## CdZnTe2(001) with a WC overlayer
ML-r2SCAN with HSE06 band edges results
remark: this method failed a lab check
electron barrier: 0.75 eV

## AlN(000-1) with a PtTe2 overlayer
ML-r2SCAN with HSE06 band edges results
remark: this method failed a lab check
electron barrier: 3.37 eV

## 6H-SiC(000-1) with a ScRh overlayer
ML-r2SCAN with HSE06 band edges results
remark: this method failed a lab check
electron barrier: 1.58 eV

## AuGa on AlN(0001)
ML-r2SCAN with HSE06 band edges results
remark: this method failed a lab check
electron barrier: 2.49 eV

## Ge(111) with a TaNi2Ga overlayer
ML-r2SCAN with HSE06 band edges results
remark: this method failed a lab check
electron barrier: 0.54 eV

## BeTe(001) with an YTe overlayer
ML-r2SCAN with HSE06 band edges results
remark: this method failed a lab check
electron barrier: 1.67 eV

## GaSb(110) with a ZrMo2 overlayer
ML-r2SCAN with HSE06 band edges results
remark: this method failed a lab check
electron barrier: 0.27 eV

## SiGe(001) with a Cu2Sb overlayer
ML-r2SCAN with HSE06 band edges results
remark: this method failed a lab check
electron barrier: 0.66 eV

## β-Ga2O3(100) with a V3Pd overlayer
ML-r2SCAN with HSE06 band edges results
remark: this method failed a lab check
electron barrier: 0.23 eV

## Ge(111) with a ZrAs overlayer
ML-r2SCAN with HSE06 band edges results
remark: this method failed a lab check
electron barrier: 0.42 eV

## InGaP2(110) with a ScPd overlayer
ML-r2SCAN with HSE06 band edges results
remark: this method failed a lab check
electron barrier: 0.66 eV

## ZnO(10-10) with a HfGa3 overlayer
ML-r2SCAN with HSE06 band edges results
remark: this method failed a lab check
electron barrier: -0.40 eV

## Ge(110) with an YTe overlayer
ML-r2SCAN with HSE06 band edges results
remark: this method failed a lab check
electron barrier: 0.65 eV

## GaAs(110) with a Hf2Si overlayer
ML-r2SCAN with HSE06 band edges results
remark: this method failed a lab check
electron barrier: 0.46 eV

## 6H-SiC(0001) with a HfPt3 overlayer
ML-r2SCAN with HSE06 band edges results
remark: this method failed a lab check
electron barrier: 1.49 eV

## β-Ga2O3(001) with a TiGe2 overlayer
ML-r2SCAN with HSE06 band edges results
remark: this method failed a lab check
electron barrier: 0.04 eV

## GaAs(001) with a RhPb2 overlayer
ML-r2SCAN with HSE06 band edges results
remark: this method failed a lab check
electron barrier: 0.75 eV

## ZnO(0001) with a FeCo2Si overlayer
ML-r2SCAN with HSE06 band edges results
remark: this method failed a lab check
electron barrier: -0.01 eV

## Zr5Pb3 on Ge(111)
ML-r2SCAN with HSE06 band edges results
remark: this method failed a lab check
electron barrier: 0.52 eV

## Cd2SeTe(001) with a V2Ga5 overlayer
ML-r2SCAN with HSE06 band edges results
remark: this method failed a lab check
electron barrier: 0.01 eV

## PdGa on CdS(0001)
ML-r2SCAN with HSE06 band edges results
remark: this method failed a lab check
electron barrier: 0.41 eV

## SiGe(001) with a Zr2Si overlayer
ML-r2SCAN with HSE06 band edges results
remark: this method failed a lab check
electron barrier: 0.52 eV

## ZrC on Si(001), with segregated B
ML-r2SCAN with HSE06 band edges results
remark: this method failed a lab check
electron barrier: 0.44 eV

## β-Ga2O3(100) with a Ru overlayer
ML-r2SCAN with HSE06 band edges results
remark: this method failed a lab check
electron barrier: 0.57 eV